ML-HSE06 with spin-orbit coupling gives KNa2TaSe4 in C2 a predicted electronic band gap of 2.6 eV.
ML-GW (G0W0@r2SCAN) predicts that RaLa2ZnIn4Sn2O15 in R-3 has a predicted electronic band gap of 3.8 eV.
ML-HSE06 hybrid DFT predicts that C1 La1 N1 Ni1 in P4/nmm has a predicted electronic band gap of 0.0 eV.
ML-HSE06 hybrid DFT predicts that Ag8Se in Cmmm has a predicted electronic band gap of 0.0 eV.
ML-HSE06 hybrid DFT gives TiCl2·2H2O in C2/m a predicted electronic band gap of 3.0 eV.
ML-HSE06 hybrid DFT predicts that Sn16H20Rh2O20Ta2 in P-1 has a predicted electronic band gap of 2.5 eV.
ML-HSE06 hybrid DFT gives Ca2 Ni3 P4 Pd1 in P-4m2 a predicted electronic band gap of 0.0 eV.
ML-HSE06 hybrid DFT predicts that Bi1 K2 Rb1 Se3 in P1 has a predicted electronic band gap of 2.5 eV.
ML-HSE06+D3 gives Ge1 N3 Na1 Pd1 in Cm a predicted electronic band gap of 1.2 eV.
ML-HSE06 hybrid DFT predicts that C4 Sr3 Te1 in Immm has a predicted electronic band gap of 1.9 eV.
ML-HSE06 hybrid DFT gives Ba1 Ge1 Pd1 Sn2 in I4mm a predicted electronic band gap of 0.0 eV.
ML-HSE06 hybrid DFT gives Cs1 N4 Na3 O12 in R32 a predicted electronic band gap of 5.0 eV.
ML-HSE06 hybrid DFT gives YAl2O4 in P21 a predicted electronic band gap of 1.6 eV.
an ML model of an optimally tuned hybrid with spin-orbit coupling gives In10 Pd1 S10 in Pbam a predicted electronic band gap of 0.8 eV.
ML-HSE06 hybrid DFT predicts that K2InGaTeSe3 in I-4 has a predicted electronic band gap of 2.6 eV.
ML-HSE06 hybrid DFT gives Na2ErWO4(PO4) in Ibca (remark: 4f levels left out) a predicted electronic band gap of 6.6 eV.